Surrogate-model predictions

crystal & symmetry & case & method & binding energy (positive if they attract) (Zn_Ga(-1) + C_i(+2) → Zn_Ga–C_i(+1)) [eV] \\
\hline
wurtzite gallium(III) nitride & P6_3mc, #186 & C at an interstitial site adjacent to Zn replacing Ga (C_i–Zn_Ga) & ML-predicted HSE06 & 1.82 \\